Read every value below as a machine-learned estimate of what the stated method would give, not as a calculation or measurement. Some random noise has been added.

We consider the Pt interstitial adjacent to Ta at the Si position (Pt_i–Ta_Si) in zinc blende SiGe (F-43m, atomically ordered alloy), for which the ML-predicted HSE06 association energy for neutral pair from neutral constituents (positive = bound) is 1.4 eV.
When selenium occupying one Si site at the plane of contact between NiSi$_2$ and SiGe(001) (remark: an idealized interface) is treated with ML-predicted r2SCAN, the segregation energy per dopant atom is -1.5 eV.
The relaxed film-substrate work of separation for a layer of Sr(001) on a substrate of rock salt-structured TiC(001) with 10.7 nitrogen atoms per square nanometre sandwiched between them (remark: this method has passed no lab check, and failed one on pairs that react), according to ML-predicted r2SCAN+rVV10, is about 1.4 J/m².
Here the binding energy (positive if they attract) (between neutral defects) for the (V(As) + Pd(In)) complex in CuAu-I ordered In₀.₅Ga₀.₅As (an ordered alloy) is given by ML-predicted HSE06 as 0.7 eV.
The ML-predicted HSE06 result for the binding energy (positive if they attract) (between neutral defects) of a Na_i-Ta_i pair in zinc-blende SiGe (ordered alloy structure) is 0.77 eV.
The table lists the ML-predicted r2SCAN+rVV10 relaxed work of separation (impurity left on the energetically preferred surface) for the Bi(0001)/ruthenium diboride-structured OsB$_2$(110) boundary decorated with a sheet density of 1.1e15 chlorine atoms per cm² (remark: this method has passed no lab check, and failed one on pairs that react) as 0.8 J/m².
In the case of the Ti_Ge–Li_i center in diamond-cubic germanium, the pairing energy for neutral defects (isolated defects minus complex) from ML-predicted HSE06 is 0.6 eV.
